## BaB3Ga in Fmm2
ML-DFT-r2SCAN results
unscreened plasma frequency: 3.16 eV